Surrogate-model predictions

According to surrogate r²SCAN+rVV10, TiSe(10$\bar{1}$0) deposited on Ag$_{2}$GeS$_{3}$(100) (remark: this method failed a lab check: work of separation) has a work of separation per unit area of 1.04 J/m^2.